{"compound": "CsLiMnTe2", "space_group": "I-4m2", "method": "ML-r²SCAN+rVV10", "formation energy [eV per atom]": -1.09}